Estimates, from a fitted model

# ML-estimated average atomic volume [Å³]; ML-estimated thermal conductivity [W/(cm K)]; ML-estimated Debye temperature θ_D [kelvin]
Hg<sub>3</sub>TiSe<sub>2</sub>Cl<sub>6</sub>, 26.7 0.0039 136
Mg<sub>3</sub>CeClO<sub>4</sub>, 13.35 0.036 494
aluminum iron oxide (Al<sub>1.6</sub>Fe<sub>0.4</sub>O<sub>3</sub>), 9.43 0.09 826
Rb2S3I4O20, 15.56 0.010 236
orthorhombic cesium samarium copper sulfide (CsSmCuS<sub>3</sub>) (Cmcm), 25.8 0.009 222
W<sub>3</sub>H<sub>7</sub>As<sub>9</sub>Te, 17.17 0.037 223
TlB<sub>0.8</sub>Al<sub>0.2</sub>F<sub>4</sub>, 15.68 0.008 169
orthorhombic SnSr<sub>2</sub>Te<sub>3</sub>F<sub>2</sub> (Pnma), 26.8 0.010 202
potassium cobalt tantalum oxide (KCo<sub>4</sub>Ta<sub>4</sub>O<sub>18</sub>), 12.74 0.037 378
V<sub>2</sub>Ag<sub>2</sub>S<sub>3</sub>O<sub>12</sub>, 12.86 0.014 311
Rb<sub>0.75</sub>K<sub>2.25</sub>CeP<sub>2</sub>S<sub>8</sub>, 26.9 0.009 218
PCo<sub>3</sub>B<sub>2</sub>, 9.01 0.20 624
Ta<sub>2</sub>SrNaHO<sub>7</sub>, 12.56 0.018 420
niobium cobalt oxide (Nb<sub>3</sub>CoO<sub>8</sub>), 11.34 0.022 512
monoclinic Ti<sub>2</sub>BaH<sub>2</sub>O<sub>6</sub> (P2<sub>1</sub>/c), 11.42 0.016 407
Cu<sub>4</sub>La<sub>5</sub>Rb<sub>2</sub>P<sub>4</sub>O<sub>4</sub>, 20.1 0.020 300